Learned estimates of DFT results for real and hypothetical materials:

Compound	Space group	Case	Method	Result
GaIn2Mg	P1	-	ML-r²SCAN	reflectance (650 nm) 84 %
Ca3Cu2In2	C2/m	-	ML-r²SCAN	plasmonic quality −ε1/ε2 at 633 nm 0.7
KLaLiO5Ta	P4/nmm	T/K = 300	ML-r²SCAN	lattice thermal diffusivity 1.2 mm²/s
Al2NiO5	P21/c	-	ML-r²SCAN+U	volume 8.7 Å³ per atom
AgGeTe3Y	Cmcm	-	ML-r²SCAN + spin-orbit coupling	conduction spin splitting coefficient α 0.000 eV Å
Be4HgSTe4	R3m	-	ML-r²SCAN shifted to the HSE06 gap	onset of direct absorption at 10 per μm 3.2 eV
Ca3Fe2Sb3	Cmcm	-	ML-r²SCAN	log moment slope with log volume 0.4
C12H16I2O2	P21/c	-	ML-r²SCAN + spin-orbit coupling	valence spin splitting 0.0 meV
Al2AuGaO6	P-1	-	ML-r²SCAN + spin-orbit coupling	valence spin splitting 0.0 meV
Ga2Li6S11ScTa	P-1	T/K = 300	ML-r²SCAN	lattice thermal conductivity 1.6 W/(m K)
BiMg	P63/mmc	-	ML-r²SCAN+rVV10	unscreened plasma energy of free electrons 6.8 eV
NbO4P	Pna21	-	ML-r²SCAN	highest polar longitudinal frequency 1157 cm-1